Machine-learning estimates, not calculations

At the surrogate HSE06 level, the K_Hf-N_O pair in monoclinic HfO2 (remark: shallow levels aren't counted) shows a thermodynamic +4/+3 level above the valence band of 0.85 eV.
According to ML-predicted HSE06, substitutional silicon on the zirconium sublattice next to a nitrogen interstitial in monoclinic ZrO2 (remark: shallow levels aren't counted) has a ε(-1/-2) − E_V of 3.67 eV.